Estimates for ideal, clean interfaces

With ML-estimated r2SCAN+rVV10, we obtain for ZrNi₃(0001) (P6₃/mmc) covered by gold(111) (Fm3̄m) a work of separation per unit area of 3.3 J m-2.